A fitted model's guesses for possibly hypothetical materials (not first-principles results)

Calculations on TlPd2Se3 in P-3m1 with ML-DFT (r2SCAN) (remark: without LO-TO splitting) yield a top optical phonon of 242 cm⁻¹.
With ML-DFT (r2SCAN), we obtain for C13H14N4O5 in Cmc21 (remark: without LO-TO splitting) a top optical phonon of 3391 cm⁻¹.